Estimates, from a fitted model

Importantly, the ML-estimated average volume per atom of Rh4Ge5 is 15.46 Å³.
-- ML-estimated volume per atom of Co2KSb2 is 22.3 Å³ per atom
In addition, the ML-estimated atomic volume of monoclinic C6H9O2S3 (P21/c, monoclinic) is 11.20 Å³.
Just to confirm, the room-temperature ML-estimated mean atomic volume of K9Se24Tl13 is 29.5 Å³.